# Neural-network predictions

We ran ML-r2SCAN meta-GGA on the (010) face of Ba18RhSeO15F4 (C2) and found that its ionisation energy is 1.97 eV. When the (021) face of ordered Sn0.5Ge0.5O2 (P-1) is calculated with ML-r2SCAN meta-GGA, the ionisation energy is 7.77 eV. We ran ML-r2SCAN meta-GGA on the (001) face of KY2NbO6 (C2/m) and found that its ionisation energy is 4.37 eV. When the (201) face of In2Se2S (C2/m) is calculated with ML-r2SCAN meta-GGA, the ionisation energy is 6.34 eV. We ran ML-r2SCAN meta-GGA on the (100) surface of Ba2Sc2Se5 (C2/m) and found that its ionisation energy is 4.70 eV. We ran ML-r2SCAN+rVV10 on the (001) face of TlHTeOF4 (P21) and found that its ionisation energy is 7.13 eV. When the (112) face of NaNbGeO5 (C2/c) is calculated with ML-r2SCAN meta-GGA, the ionisation energy is 6.90 eV. We ran ML-r2SCAN+rVV10 on the (100) face of CsVSe3 (Pmmn) and found that its ionisation energy is 4.70 eV. When the (110) face of Sr2La2O5 (Cmce) is calculated with ML-r2SCAN meta-GGA, the ionisation energy is 4.33 eV. We ran ML-r2SCAN+D4 on the (001) surface of TlBi2F12 (P-1) and found that its ionisation energy is 10.10 eV. When the (01-18) face of ScAsSe3 (R3m) is calculated with ML-r2SCAN+rVV10, the ionisation energy is 5.47 eV. When the (10-11) face of Na5Zn2GaSi3 (P3m1) is calculated with ML-r2SCAN meta-GGA, the ionisation energy is 2.91 eV. We ran ML-r2SCAN meta-GGA on the (0001) surface of LaNb3Ga8Sb6Se14 (P6322) and found that its ionisation energy is 4.81 eV. We ran ML-r2SCAN+rVV10 on the (001) face of Ba3NbAs3O (Pnma) and found that its ionisation energy is 3.38 eV. When the (103) face of TiGeO4 (I41/amd) is calculated with ML-r2SCAN meta-GGA, the ionisation energy is 7.84 eV. When the (10-1) face of LaC2IO6 (C2/c) is calculated with ML-r2SCAN meta-GGA, the ionisation energy is 6.81 eV. When the (001) face of Ag2In4Te7 (C2) is calculated with ML-r2SCAN+rVV10, the ionisation energy is 5.33 eV. When the (110) face of Mn4SnCu2B4O12 (I-42m) is calculated with ML-r2SCAN+U, the ionisation energy is 4.56 eV. When the (101) surface of HgZnS2 (P-4m2) is calculated with ML-r2SCAN+rVV10, the ionisation energy is 6.08 eV. We ran ML-r2SCAN+rVV10 on the (100) surface of LiPd2ScTe2 (I-42d) and found that its ionisation energy is 3.99 eV. When the (10-12) face of zinc selenide (ZnSe) (P6222) is calculated with ML-r2SCAN+rVV10, the ionisation energy is 5.89 eV. We ran ML-r2SCAN+rVV10 on the (001) face of uranyl selenate (UO2(SeO4)) (P-1) and found that its ionisation energy is 8.95 eV. We ran ML-r2SCAN meta-GGA on the (22-1) face of MgFeSi2O6 (C2/c) and found that its ionisation energy is 4.32 eV. We ran ML-r2SCAN+rVV10 on the (011) surface of ZnAl2SnAs4 (Pm) and found that its ionisation energy is 5.23 eV.